Estimates, from a fitted model

# ML-estimated bulk modulus [gigapascals]; ML-estimated Debye temperature [kelvin]; ML-estimated melting temperature [K]; ML-estimated highest phonon frequency [THz]; ML-estimated atomic volume [Å³]
Fe₀.₉₅Ni₀.₀₅ | 153 448 1619 9.41 11.8
Ho₁.₉₇Cu₀.₀₃O₃ | 152 393 2659 18.4 14.7
Pd₃C₂S₁₀ | 18.4 196 744 37.2 21
CsEu₀.₄Yb₀.₆Fe₄As₄ | 49.8 237 1424 9.62 20
Rh₁₂Pr₂As₇ (P6₃/m, No. 176) | 170 302 1721 8.73 15.8
Zn₂Se | 49.4 234 1117 6.81 21
GaTi₂B₂ | 170 716 2159 22.6 11.5
PbRuS₃ | 76 242 1131 11.2 19.5
Tl₂Dy | 58 158 1270 3.85 26
Cu₂CeO₄ | 141 391 1626 19.2 11.8
Ge₀.₇₅Si₀.₂₅S₂ | 25.0 266 1075 16.3 24
GaIn₃Se₃S₃ | 35.1 211 1177 10.9 26
OsC₂ | 379 605 2260 28.5 9.4
Ge0.08Si0.92C1.017Zn0.015 | 208 1022 2479 26.8 10.6
AgYbTe₂ | 48.1 162 1303 4.20 28
Al₃N | 103 604 1342 17.3 14.0